ZrO₂-TeO₂ glass (molar ratio 93:7) / ML-r2SCAN (remark: a learned potential made the glass) / static dielectric constant 23.6
SiO₂–B₂O₃–MgO glass (64.2 mol% SiO₂, 23.5 mol% B₂O₃, 12.3 mol% MgO) / ML-r2SCAN (remark: a learned potential made the glass) / static dielectric constant 4.14
TiO₂–PbO–ZrO₂ glass (74 mol% TiO₂, 18 mol% PbO, 8 mol% ZrO₂) / ML-r2SCAN (remark: a learned potential made the glass) / static dielectric constant 30.6
Al₂O₃–Nb₂O₅–HfO₂ glass (26.5 mol% Al₂O₃, 25 mol% Nb₂O₅, 48.5 mol% HfO₂) / ML-r2SCAN (remark: a learned potential made the glass) / static dielectric constant 16.2